Formula; Space group; System; Method; Remark; Result
a-Si0.71Lu0.24B0.05O1.86; -; -; ML-r2SCAN+rVV10; a learned potential made the glass; mass density 3.77 g/cm³
Ga5Ir2La; I-42m; -; ML-DFT-r2SCAN; -; predicted VBM–CBM gap 0.00 eV
amorphous Sb38B20Se42; -; -; ML-r2SCAN+rVV10; a learned potential made the glass; ΔE_form -0.15 eV atom⁻¹
Sb4AsS2 (023); Cmcm; -; ML-DFT-r2SCAN; -; work function 4.51 eV
LaAg2O4; Pmm2; -; ML-DFT-r2SCAN; without LO-TO splitting; ω_max(Γ) 563 cm^-1
amorphous Ca43Si32Hf14Al11 oxide; -; -; ML-r2SCAN+rVV10; a learned potential made the glass; ΔE_form -3.31 eV atom⁻¹
ZnYCsSe3; Cmcm; -; ML-r2SCAN+rVV10; -; valence-band hole effective mass 0.70 m0
K2CaSe2O6; R-3m; -; ML-DFT-r2SCAN; -; static relative permittivity 7.9
Y3Li3As2Se6S3; Pn-3m; -; ML-DFT-r2SCAN; -; valence-band hole effective mass 0.83 m0
ZrCoBMo (103); P4/nmm; -; ML-DFT-r2SCAN; -; work function 4.08 eV
PbRhAsO6; R3; at 300 kelvin; ML-r2SCAN+U; -; κ_lat without phonon-isotope scattering 8.2 W/m·K
CoAl (110) deposited on orthorhombic perovskite-type LaScO3 (010); -; -; ML-r2SCAN+rVV10 with HSE06 band edges; -; Schottky barrier Φn 2.92 eV